## CdGa2Se4 (space group I-4)
ML-r2SCAN+rVV10 results
E_CB2 − E_CB1: 1.26 eV

## Ru₂BaO₆ (space group Pnma), T/K = 300
ML-DFT (r2SCAN) results
Λ_median of heat-carrying phonons: 30.1 nm

## Cu2CdSiTe4 (space group Pmn21), at 300 K
ML-DFT (r2SCAN) results
median lifetime of the phonons responsible for heat conduction: 61 ps

## BeAl2Sn2O8 (space group P-3)
ML-DFT (r2SCAN) results
electron mass parallel to the c-axis: 0.44 m_e

## cubic BaS(100)/tetragonal Cs₂HgO₂(001) interface
ML-r2SCAN+rVV10 results
interfacial dipole energy: 2.43 eV

## CaZn2GaSi (space group I-4m2)
ML-DFT (r2SCAN) results
λ at the reflectance dip: 558 nm

## Bi₄HoS₄ (space group C2/m)
ML-DFT (r2SCAN) results
AU: 3.5

## CuCd₂O₃ (space group Immm), neutral vacant O site (VO), O-rich conditions
ML-DFT (r2SCAN) results
energy of formation with atoms fixed at their unrelaxed positions: 2.82 eV

## In₅Sr₄ (space group P6₃/mcm)
ML-DFT (r2SCAN) results
abs. cross section per particle volume (small sphere in water, 700–1350 nm): 5.04 μm²/μm³

## Fe2Sc3Si4 (space group P21/c)
ML-DFT (r2SCAN) results
ρ × λ (best axis): 31.4 ×10⁻¹⁶ Ω m²

## RhZnGaGe (space group P4/nmm)
ML-DFT (r2SCAN) results
minimum plasma frequency: 3.92 eV

## Zn₁₆Y₃LaCa₁₂ (space group Pm)
ML-DFT (r2SCAN) results
AU: 0.36

## TaHfCSi (space group P6̄m2)
ML-DFT (r2SCAN) results
λ at the reflectance dip: 452 nm

## cubic LaMg(100)/monoclinic ScAl₃N₄(010) [wurtzite (11-20)] stack
ML-r2SCAN+rVV10 with HSE06 band edges results
remark: this method failed a lab check
p-type Schottky barrier height: 3.16 eV

## Sr₄N₂Se (space group Cmcm)
ML-DFT (r2SCAN) results
polaronic binding energy of a hole: 112 meV

## BeCd₂O₃ (space group Pmc2₁)
ML-r2SCAN and HSE06 results
below-bandgap Fresnel reflectance: 0.116